Surrogate-model predictions

monoclinic zirconium dioxide in P21/c, monoclinic, nearest-neighbor Fe_Zr–C_O pair by surrogate HSE (remark: shallow levels aren't counted) → (4+/2+) transition level above the valence band 2.53 eV
rutile germania in P42/mnm, tetragonal, nearest-neighbor S_O–N_O pair by ML-HSE (remark: shallow levels aren't counted) → (2+/+) double donor level above the valence band 1.09 eV
wurtzite ZnO in P63mc, Mg on Zn's site next to interstitial F by estimated HSE (remark: shallow levels aren't counted) → (+/0) donor level above the valence band 0.2 eV
monoclinic hafnia, vanadium interstitial next to a substitutional P impurity at the O site by ML-HSE (remark: shallow levels aren't counted) → (+/0) donor level above the valence band 3.52 eV
CaF2 in Fm-3m, interstitial H next to interstitial Ni by ML-estimated HSE (remark: shallow levels aren't counted) → (-/2-) double acceptor level above the valence band 9.41 eV
zircon-type hafnium silicate, nearest-neighbor Sr_Hf–Mg_Si pair by ML-HSE (remark: shallow levels aren't counted) → (3-/4-) transition level above the valence band 2.7 eV
beta-gallium(III) oxide in C2/m, monoclinic, nearest-neighbor Mn_Ga–Cl_O pair by estimated HSE (remark: shallow levels aren't counted) → (2+/+) double donor level above the valence band 1.09 eV
sapphire (aluminum oxide), nearest-neighbor Hf_Al–Be_Al pair by surrogate HSE (remark: shallow levels aren't counted) → (-/2-) double acceptor level above the valence band 7.75 eV
2H-MoS2 in P63/mmc, Sr on Mo's site next to Sr on Mo's site by ML-predicted HSE (remark: shallow levels aren't counted) → (0/-) acceptor level above the valence band 0.71 eV
zinc telluride in F-43m, cubic, nearest-neighbor N_i–Ta_Zn pair by ML-predicted HSE (remark: shallow levels aren't counted) → (+/0) donor level above the valence band 0.07 eV
bixbyite indium(III) oxide in Ia-3, cubic, nearest-neighbor V_In–C_O pair by surrogate HSE (remark: shallow levels aren't counted) → (5+/3+) transition level above the valence band 1.32 eV
4H-SiC in P63mc, W on C's site next to a vacancy of C by ML-HSE (remark: shallow levels aren't counted) → (2+/+) double donor level above the valence band 1.32 eV
zircon (ZrSiO4), nearest-neighbor Ga_Zr–Fe_Si pair by estimated HSE (remark: shallow levels aren't counted) → (0/-) acceptor level above the valence band 1.44 eV
wurtzite GaN in P63mc, C on Ga's site next to F on N's site by estimated HSE (remark: shallow levels aren't counted) → (3+/+) transition level above the valence band 1.98 eV
cubic yttria in Ia-3, cubic, nearest-neighbor Ca_Y–Ba_Y pair by ML-predicted HSE (remark: shallow levels aren't counted) → (-/2-) double acceptor level above the valence band 1.28 eV
HZO in Pc, monoclinic, nearest-neighbor P_Zr–C_Hf pair, ordered mixed crystal by surrogate HSE (remark: shallow levels aren't counted) → (-/3-) transition level above the valence band 4.39 eV